Machine-learning estimates for real and hypothetical materials (not first-principles results)

With ML-r²SCAN+rVV10, we obtain for Ta2O5-Bi2O3-La2O3-ZrO2 glass (24.6 mol% ZrO2, 21.1 mol% Bi2O3 and 17.5 mol% La2O3, balance Ta2O5) (remark: a learned potential made the glass) an energy of formation ΔEf of -2.96 eV atom⁻¹.
With ML-r²SCAN+rVV10, we obtain for Al0.34Hf0.34Y0.32OxNy glass (N/(N+O) = 0.17) (remark: a learned potential made the glass) an energy of formation ΔEf of -3.24 eV atom⁻¹.
With ML-r²SCAN+rVV10, we obtain for B48Co52 glass (density 2.296 g/cm³) (remark: a learned potential made the glass) an energy of formation ΔEf of 0.10 eV atom⁻¹.
Calculations on amorphous Ta33Ag26Se41 with ML-r²SCAN+rVV10 (remark: a learned potential made the glass) yield an energy of formation ΔEf of -0.31 eV atom⁻¹.
Calculations on HfO2-SiO2-MgO glass (24 mol% SiO2 and 4 mol% MgO, balance HfO2) with ML-r²SCAN+rVV10 (remark: a learned potential made the glass) yield an energy of formation ΔEf of -3.51 eV atom⁻¹.
With ML-r²SCAN+rVV10, we obtain for SnO2-ZnO-Ga2O3 glass (20 mol% ZnO and 5.3 mol% Ga2O3, balance SnO2) (remark: a learned potential made the glass) an energy of formation ΔEf of -1.74 eV atom⁻¹.
Calculations on amorphous As67Si25Zn8 oxide with ML-r²SCAN+rVV10 (remark: a learned potential made the glass) yield an energy of formation ΔEf of -1.90 eV atom⁻¹.
Calculations on Al0.83Ca0.1Si0.07O1.485 glass with ML-r²SCAN+rVV10 (remark: a learned potential made the glass) yield an energy of formation ΔEf of -3.23 eV atom⁻¹.